We used a machine-learned model to estimate what the named method would give for every value below; these are not calculations or measurements. Some random noise has been added.

For the best-site segregation energy of Nb at an interstitial site at the plane of contact between ScSi (CrB type) and Si(111) (remark: an idealized interface), ML-predicted r2SCAN yields -1.7 eV.
The short answer is that the ML-predicted r2SCAN segregation energy (best interface site versus semiconductor bulk, negative values favour pile-up) for N at an interstitial site at the plane of contact between amorphous Al0.6Si0.4O1.7 and Si(001) (remark: an idealized interface; a learned potential made the glass) is about -1.54 eV.
As for interstitial Mn at the junction of amorphous TaYO4 and Si(001) (remark: an idealized interface; a learned potential made the glass), the segregation energy (minimum dopant energy over interface sites minus its energy within the semiconductor) with ML-predicted r2SCAN comes out at -0.1 eV.
Result for interstitial Al in the interfacial region of ZrAs/Si(111) (remark: an idealized interface), ML-predicted r2SCAN level, interfacial segregation energy (energy at the preferred interface site, taking the semiconductor interior as zero): about -0.38 eV.
When Sn on the Si sublattice at an interface site in the Al/SiGe(001) stack (remark: an idealized interface) is treated with ML-predicted r2SCAN, the bulk-to-interface segregation energy is about -0.24 eV.
[ML-predicted r2SCAN] The interface segregation energy for a substitutional Te atom at the Si(110) face beneath a layer of Rh2Sb (relaxed from COD 7222905) (remark: an idealized interface) is about -1.7 eV.
Property: segregation energy (energy change on moving the dopant from inside the semiconductor to its most stable interface site); system: In on a host lattice site at the HfSn (relaxed from COD 2310242)/Si(001) interface (remark: an idealized interface); ML-predicted r2SCAN value: -1.3 eV.
